Predictions of a model fitted to DFT for real and hypothetical materials:

Cr1 Ga1 W1 (P4/nmm) by ML-r2SCAN → plasma frequency 2.78 eV
Ag2 Ga3 Mg3 Ni1 Zn1 (I4/mmm) by ML-r2SCAN → plasma frequency 6.37 eV
ZrIr (Pm-3m) by ML-r2SCAN → plasma frequency 7.35 eV
Co1 Ge16 La11 Sc7 (P-3m1) by ML-r2SCAN → plasma energy in r2SCAN 1.48 eV